Surrogate-model predictions

When the Ca-K pair (Ca_Si–Kᵢ) in quartz (silica) (#154) is calculated with surrogate hybrid DFT (HSE06) (remark: shallow levels aren't counted), the (0/+) donor level above the valence band is 1.93 eV.
When the Ga-O pair (Ga_Zr–Oᵢ) in monoclinic zirconium dioxide (#14) is calculated with ML-hybrid DFT (HSE06) (remark: shallow levels aren't counted), the (+/2+) double donor level above the valence band is 0.54 eV.
When the Nb-vacancy pair (Nb_Mo–Va_Mo) in 2H-molybdenum disulphide (#194) is calculated with surrogate hybrid DFT (HSE06) (remark: shallow levels aren't counted), the (−/0) acceptor level above the valence band is 0.13 eV.
When the F-Si pair (F_P–Si_In) in indium phosphide is calculated with ML-hybrid DFT (HSE06) (remark: shallow levels aren't counted), the (−/0) acceptor level above the valence band is 1.32 eV.
When F on N's site next to interstitial Be in Si2N2O (Cmc21) is calculated with ML-estimated hybrid DFT (HSE06) (remark: shallow levels aren't counted), the (+/2+) double donor level above the valence band is 3.11 eV.
We ran ML-estimated hybrid DFT (HSE06) on N on O's site next to interstitial Ni in anatase TiO2 (I41/amd) (remark: shallow levels aren't counted) and found that its (0/+) donor level above the valence band is 2.66 eV.
We ran ML-hybrid DFT (HSE06) on the In-Mg pair (In_La–Mg_La) in rhombohedral LAO (#167) (remark: shallow levels aren't counted) and found that its (+/2+) double donor level above the valence band is 0.2 eV.
We ran estimated hybrid DFT (HSE06) on the N-P pair (N_O–P_Y) in C-type yttria (remark: shallow levels aren't counted) and found that its (+/3+) transition level above the valence band is 1.59 eV.
We ran ML-estimated hybrid DFT (HSE06) on the F-Mg pair (F_C–Mg_Si) in 4H-silicon carbide (remark: shallow levels aren't counted) and found that its (−/0) acceptor level above the valence band is 1.88 eV.
When Ge on Al's site next to interstitial C in wurtzite AlN (P63mc) is calculated with ML-hybrid DFT (HSE06) (remark: shallow levels aren't counted), the (−/0) acceptor level above the valence band is 3.27 eV.
When the B-W pair (B_Ga–W_Ga) in beta-gallium(III) oxide is calculated with ML-hybrid DFT (HSE06) (remark: shallow levels aren't counted), the (0/+) donor level above the valence band is 3.59 eV.
When the P-Re pair (P_N–Re_Ga) in gallium nitride is calculated with ML-hybrid DFT (HSE06) (remark: shallow levels aren't counted), the (0/+) donor level above the valence band is 2.47 eV.
When the Mo-Re pair (Mo_Zn–Re_Zn) in sphalerite (zinc sulphide) is calculated with ML-hybrid DFT (HSE06) (remark: shallow levels aren't counted), the (+/2+) double donor level above the valence band is 1.33 eV.
We ran ML-estimated hybrid DFT (HSE06) on the complex formed by a Ta-for-Ce substitution and a Ge-for-Ce substitution in ceria (CeO2) (Fm-3m) (remark: shallow levels aren't counted) and found that its (2−/−) double acceptor level above the valence band is 3.43 eV.
We ran ML-predicted hybrid DFT (HSE06) on Be on Hf's site next to interstitial N in monoclinic HfO2 (P21/c) (remark: shallow levels aren't counted) and found that its (5−/3−) transition level above the valence band is 4.28 eV.
We ran estimated hybrid DFT (HSE06) on Mg on C's site next to Se on C's site in C (Fd-3m) (remark: shallow levels aren't counted) and found that its (0/+) donor level above the valence band is 1.6 eV.
When the Nb-N pair (Nb_Ga–Nᵢ) in gallium arsenide is calculated with ML-predicted hybrid DFT (HSE06) (remark: shallow levels aren't counted), the (0/+) donor level above the valence band is 0.85 eV.
When the Ba-Ca pair (Ba_In–Ca_In) in bixbyite indium(III) oxide (#206) is calculated with surrogate hybrid DFT (HSE06) (remark: shallow levels aren't counted), the (−/0) acceptor level above the valence band is 1.06 eV.
When the Ba-Y pair (Ba_B–Y_B) in cubic boron nitride is calculated with ML-hybrid DFT (HSE06) (remark: shallow levels aren't counted), the (0/+) donor level above the valence band is 1.71 eV.